Estimates for ideal, clean interfaces

* hexagonal Co(10-11) covered by hexagonal V₂GaC(0001): estimated r²SCAN+rVV10 work of separation 5.24 J/m²
* rhombohedral GaF₃(10-14) covered by tetragonal W₅Si₃(110): estimated r²SCAN+rVV10 (remark: this method failed a lab check: work of separation) work of separation 1.71 J/m²
* cubic YbIn(111) covered by hexagonal La₁₀Si₈O₃(10-10): estimated r²SCAN+rVV10 work of separation 1.99 J/m²
* rhombohedral GaGeTe(0001) covered by orthorhombic V₂C(110): estimated r²SCAN+rVV10 (remark: this method failed a lab check: work of separation) work of separation 2.26 J/m²
* P63/mmc Re(10-11) on I-42d CuInS2(110): estimated r²SCAN+rVV10 (remark: this method failed a lab check: work of separation) work of separation 2.99 J/m²
* orthorhombic BaCu₂Se₂(001) covered by hexagonal LiPd(10-11): estimated r²SCAN+rVV10 (remark: this method failed a lab check: work of separation) work of separation 2.19 J/m²
* Sb(0001) on top of Ru-terminated RuSi(111) (caesium chloride structure): estimated r²SCAN+rVV10 (remark: this method has passed no lab check, and failed one on pairs that react) work of separation 1.92 J/m²
* cubic ScSb(100) covered by tetragonal ZrAl₃(001): estimated r²SCAN+rVV10 work of separation 1.97 J/m²
* trigonal CaMg₂As₂(10-11) covered by orthorhombic Ni₃B(001): estimated r²SCAN+rVV10 (remark: this method failed a lab check: work of separation) work of separation 2 J/m²
* orthorhombic Sb₂Se₃(100) covered by tetragonal InGaAs₂(100) [zincblende (110)]: estimated r²SCAN+rVV10 work of separation 0.36 J/m²
* rhombohedral CuCrO₂(11-20) covered by cubic Au(111): estimated r²SCAN+rVV10 (remark: this method failed a lab check: work of separation) work of separation 1.43 J/m²
* Pm-3m LaMg(111) on Fd-3m Si(110): estimated r²SCAN+rVV10 (remark: this method failed a lab check: work of separation) work of separation 2.64 J/m²
* cubic TiN(100) covered by cubic NdZn(100): estimated r²SCAN+rVV10 work of separation 1.81 J/m²
* P42/mnm RuO2(110) on P-6m2 ZrTe(11-20): estimated r²SCAN+rVV10 work of separation 3.71 J/m²
* tetragonal In(110) covered by cubic HoTl(100): estimated r²SCAN+rVV10 work of separation 2.08 J/m²
* cubic K₃OI(100) covered by tetragonal BiOBr(001): estimated r²SCAN+rVV10 work of separation 0.48 J/m²
* hexagonal MoP(10-10) covered by hexagonal LaCu₂(10-11): estimated r²SCAN+rVV10 work of separation 2.76 J/m²
* tetragonal CaZnF₄(001) covered by tetragonal K₂HgO₂(001): estimated r²SCAN+rVV10 work of separation 0.44 J/m²
* P4/mbm Ta3B2(100) on I-42d SiO2(110): estimated r²SCAN+rVV10 (remark: this method failed a lab check: work of separation) work of separation 2.3 J/m²
* rhombohedral CdCl₂(0001) covered by cubic KBr(100): estimated r²SCAN+rVV10 work of separation 0.17 J/m²
* rhombohedral InBO₃(10-14) covered by cubic FeCo(110): estimated r²SCAN+rVV10 (remark: this method failed a lab check: work of separation) work of separation 1.54 J/m²
* cubic V(110) covered by cubic TbAs(100): estimated r²SCAN+rVV10 work of separation 2.62 J/m²
* tetragonal BaS₃(001) covered by tetragonal InBi(001): estimated r²SCAN+rVV10 (remark: this method failed a lab check: work of separation) work of separation 0.39 J/m²
* Os(0001) on top of Si-terminated V₃Si(111) (A15 structure): estimated r²SCAN+rVV10 (remark: this method has passed no lab check, and failed one on pairs that react) work of separation 4.77 J/m²
* cubic Ni(110) covered by tetragonal SrGa₄(112): estimated r²SCAN+rVV10 work of separation 3.2 J/m²
* tetragonal GeO₂(100) covered by cubic Cs₂SnCl₆(111): estimated r²SCAN+rVV10 work of separation 0.24 J/m²
* cubic LuIr₂(111) covered by hexagonal YB₂(10-11): estimated r²SCAN+rVV10 work of separation 3.86 J/m²
* rhombohedral RbSmO₂(0001) covered by rhombohedral CaSnO₃(01-12): estimated r²SCAN+rVV10 work of separation 0.35 J/m²
* cubic Pd₃Sn(100) covered by cubic ScAl₃(110): estimated r²SCAN+rVV10 work of separation 3.85 J/m²
* La(111) on top of NiGe(011) (MnP structure): estimated r²SCAN+rVV10 (remark: this method has passed no lab check, and failed one on pairs that react) work of separation 3.05 J/m²
* cubic AuZn(111) covered by trigonal ZrTe₂(0001): estimated r²SCAN+rVV10 work of separation 0.77 J/m²
* P42/mnm RuO2(100) on P-3m1 CaI2(0001): estimated r²SCAN+rVV10 (remark: this method failed a lab check: work of separation) work of separation 0.27 J/m²